YNiSe2 (C2/m, monoclinic) by ML-r2SCAN meta-GGA (remark: without LO-TO splitting) => highest zone-center phonon 252 cm⁻¹
BaMgPF (P4/nmm, tetragonal) by ML-r2SCAN meta-GGA (remark: without LO-TO splitting) => highest zone-center phonon 357 cm⁻¹
Dy3GaO6 (Cmc21, orthorhombic) by ML-r2SCAN meta-GGA (remark: without LO-TO splitting) => highest zone-center phonon 673 cm⁻¹
Sc3Cu3Sb4 (I-43d, cubic) by ML-r2SCAN meta-GGA (remark: without LO-TO splitting) => highest zone-center phonon 241 cm⁻¹
SrGaAlS4 (P4/nbm, tetragonal) by ML-r2SCAN+U (remark: without LO-TO splitting) => highest zone-center phonon 487 cm⁻¹
CaLaAlSiO6 (F-43m) by ML-r2SCAN0 (remark: without LO-TO splitting) => highest zone-center phonon 866 cm⁻¹
SrAtI (P4/nmm) by ML-r2SCAN meta-GGA (remark: without LO-TO splitting) => highest zone-center phonon 137 cm⁻¹
SrCr4S7 (P21/c, monoclinic) by ML-r2SCAN meta-GGA (remark: without LO-TO splitting) => highest zone-center phonon 400 cm⁻¹